Estimates for ideal, clean interfaces

Compound & Theory & Remark & Work of separation [J/m²] \\
\hline
Pnnm CuSe2(101) on Fm-3m LiF(100) & surrogate r2SCAN+rVV10 & this method failed a lab check: work of separation & 0.24 \\
yttrium dodecaboride (110) (Fm-3m)/ZrRu(110) (Pm-3m) junction & surrogate r2SCAN+rVV10 & - & 4.35 \\
Y2BiO2(001) (I4/mmm)/AgScSe2(10-14) (P-3m1) junction & surrogate r2SCAN+rVV10 & this method failed a lab check: work of separation & 2.14 \\
bismuth(01-12) (R-3m)/molybdenum disilicide (101) (I4/mmm) junction & surrogate r2SCAN+rVV10 & - & 1.52 \\
lanthanum copper oxysulfide (102) (P4/nmm)/lithium bromide (100) (Fm-3m) junction & surrogate r2SCAN+rVV10 & - & 0.75 \\
P-31m InSiTe3(0001) on Fm-3m PbF2(111) & surrogate r2SCAN+rVV10 & - & 0.33 \\
NdGa2(10-11) (P6/mmm)/aluminum(111) (Fm-3m) junction & surrogate r2SCAN+rVV10 & - & 1.9 \\
Ir3Si4(100) (Pnma)/scandium monosulfide (100) (Fm-3m) junction & surrogate r2SCAN+rVV10 & - & 1.94 \\
scandium monoselenide (100) (Fm-3m)/TiRu(110) (Pm-3m) junction & surrogate r2SCAN+rVV10 & - & 2.08 \\
Pnma Cs2S(001) on Pnnm FeAs2(010) & surrogate r2SCAN+rVV10 & - & 0.43 \\
titanium silicon carbide (0001) (P63/mmc)/zirconium disulfide (0001) (P-3m1) junction & surrogate r2SCAN+rVV10 & this method failed a lab check: work of separation & 2.74 \\
vanadium nitride (100) (Fm-3m)/aluminum niobate (001) (C2/m) junction & surrogate r2SCAN+rVV10 & this method failed a lab check: work of separation & 0.96 \\